Learned estimates of DFT results (not first-principles results):

trigonal AlLa$_{2}$F$_{9}$ in #164 | ML-DFT-r2SCAN | universal anisotropy index 3.6
Ca3Zn3Al8 in Immm | ML-DFT-r2SCAN | universal anisotropy index 0.35
orthorhombic In$_{6}$Ir$_{5}$ in #71 | ML-DFT-r2SCAN | universal anisotropy index 0.34
Sr2Ge6In in P-3m1 | ML-DFT-r2SCAN | universal anisotropy index 0.86